Estimates, from a fitted model

# ML-estimated elastic stiffness constant C11 [GPa]; ML-estimated heat of formation [eV atom⁻¹]
TiK3F7 is 56 -3.35
Hf3La4O12 is 280 -3.88
FeTiTa is 282 -0.21
RuSr4O6 is 157 -2.66
CsS2 is 22.1 -0.86
CSn is 258 0.49
Sc2CoO4 is 247 -3.17
Mn2La3Rb3F16 is 99 -3.71